{"formula": "amorphous Hf47Sc32B21 (at.%)", "xc": "ML-r²SCAN", "remark": "a learned potential made the glass; the modulus is about 15% above a fully relaxed glass's", "elastic modulus (E) [GPa]": 89}
{"formula": "amorphous Se70Te30", "xc": "ML-r2SCAN+rVV10", "remark": "a learned potential made the glass", "elastic modulus (E) [GPa]": 14.7}